compound  space group  theory  result
strontium platinum antimonide (SrPtSb)  #187  ML-r2SCAN+rVV10  ρ 8.52 g/cm3
manganese lead gold oxide (MnPb$_3$Au$_2$O$_7$)  #97  ML-r2SCAN+rVV10  average volume per atom 14.9 Å3/atom
SrAu$_2$TeS$_4$  #23  ML-r2SCAN and r2SCAN+rVV10  ionic contribution to the dielectric constant 8.8
Rh2NiAl3  P63/mmc  ML-r²SCAN  unscreened intraband plasma energy 4.65 eV